Surrogate-model predictions

formula & functional & remark & work of separation [J/m²] \\
\hline
Pm-3m LaMg(111) on P-3m1 MgCl2(0001) & ML-predicted r2SCAN+rVV10 & this method failed a lab check: work of separation & 0.32 \\
RbHgF$_{3}$(100)/XeF$_{2}$(101) interface & ML-predicted r2SCAN+rVV10 & - & 0.34 \\
CoSn$_{2}$(110)/Nb(110) interface & ML-predicted r2SCAN+rVV10 & - & 3.21 \\
Co$_{2}$MnSi(110)/Ti$_{4}$O$_{5}$(101) interface & ML-predicted r2SCAN+rVV10 & - & 3.15 \\